Machine-learning estimates, not calculations

crystal  method  remark  work of separation [J/m²]
Pmmn Cu3Sn(001) on Pm-3m TmIn3(111)  estimated r²SCAN+rVV10  -  1.69
P63/mcm Ti5Si3(0001) on P-3m1 Ag2BaS2(0001)  estimated r²SCAN+rVV10  this method failed a lab check: work of separation  2.51
hexagonal LiPd (101̄1)/rock-salt LiF (100)  estimated r²SCAN+rVV10  this method failed a lab check: work of separation  0.56
hexagonal BeO (101̄0)/thortveitite-type In₂Si₂O₇ (010)  estimated r²SCAN+rVV10  -  0.94
CsCl-type LiTl (100)/tetragonal Ag₂BaGeS₄ (100)  estimated r²SCAN+rVV10  this method failed a lab check: work of separation  0.98
hcp Er (0001)/monoclinic MoO₂ (010)  estimated r²SCAN+rVV10  -  3.87
cubic FeRh (110)/tetragonal Ba₂SnO₄ (001)  estimated r²SCAN+rVV10  this method failed a lab check: work of separation  1.23
fcc Pt (100)/monoclinic ZrTe₃ (001)  estimated r²SCAN+rVV10  -  1.87
trigonal MgI₂ (0001)/tetragonal SrO₂ (001)  estimated r²SCAN+rVV10  -  0.25
hexagonal Ni₃N (0001)/face-centered cubic Ag (111)  estimated r²SCAN+rVV10  -  3
cubic AlP (100)/orthorhombic SiS₂ (010)  estimated r²SCAN+rVV10  -  0.38
I4/mmm SrO2(001) on P63mc CuI(10-10)  estimated r²SCAN+rVV10  -  0.26
MoSi2-type TaNi₂ (001)/hexagonal WB₂ (0001)  estimated r²SCAN+rVV10  -  5.29
rutile RuO₂ (101)/bcc Na (110)  estimated r²SCAN+rVV10  -  1.96
Ag(001) on LiCl(110) (rock salt structure)  estimated r²SCAN+rVV10  this method failed a lab check: a work of adhesion's change between two substrates  0.46
orthorhombic Sb₂Se₃ (100)/orthorhombic LaInO₃ (100)  estimated r²SCAN+rVV10  -  0.62